Calculated results with some random noise added

[approximate HSE06] hexagonal GaN, first-neighbour pair formed by one C atom in place of a host N atom and the C-on-N substitution (remark: C_N–C_N(+4) may not be converged; the host may rearrange around C_N–C_N(+4); the host may rearrange around C_N(+3)): energy lowering upon pairing, C_N(+1) + C_N(+3) → C_N–C_N(+4) = 3.02 eV